ML-r²SCAN gives HgWO3F2 (space group #11) a bulk modulus of 53 GPa.
ML-r²SCAN gives Rb2NaPdF6 (space group I4/mmm) a shear modulus of 22.2 GPa.